Estimated by a model fitted to DFT

{"compound": "HfO2", "space_group": "P21/c", "system": "In_Hf–V_Hf pair with charge -5, monoclinic", "method": "surrogate r2SCAN", "diffusion barrier [eV]": 2.3}